Surrogate-model predictions

Formula  Theory  Remark  W$_{sep}$ [J m⁻²]
Mo$_2$C(010) (Pbcn)/CrB$_4$(100) (Pnnm)  estimated r²SCAN+rVV10  -  5.69
ScGe(010) (Cmcm)/Li$_3$N(10$\bar{1}$0) (P6/mmm)  estimated r²SCAN+rVV10  this method failed a lab check: work of separation  1.74
Fm-3m Ni(111) on I41/amd HfSiO4(101)  estimated r²SCAN+rVV10  this method failed a lab check: work of separation  1.35
Pd(110) (Fm$\bar{3}$m)/Nb(110) (Im$\bar{3}$m)  estimated r²SCAN+rVV10  -  5.09
Ac(111) (Fm$\bar{3}$m)/CoAl(110) (Pm$\bar{3}$m)  estimated r²SCAN+rVV10  -  2.66
Al$_2$O$_3$(01$\bar{1}$2) (R$\bar{3}$c)/Ar(110) (Fm$\bar{3}$m)  estimated r²SCAN+rVV10  -  0.16
Sn(101) (I4$_1$/amd)/Nb$_3$Sn(110) (Pm$\bar{3}$n)  estimated r²SCAN+rVV10  -  3.5
TaMoN(001) (P4/nmm)/PbTe(100) (Fm$\bar{3}$m)  estimated r²SCAN+rVV10  this method failed a lab check: work of separation  0.89
Fddd TiGe2(111) on P42/mnm TaO2(100)  estimated r²SCAN+rVV10  -  1.26
Ag(100) (Fm$\bar{3}$m)/BaTiF$_6$(01$\bar{1}$2) (R$\bar{3}$m)  estimated r²SCAN+rVV10  this method failed a lab check: work of separation  0.42
Fm-3m TiC(100) on I4/mmm SrGa4(103)  estimated r²SCAN+rVV10  -  1.5
TiAlN$_2$(001) (P4/mmm) [rock salt (100)]/YPd$_3$(111) (Pm$\bar{3}$m)  estimated r²SCAN+rVV10  -  2.42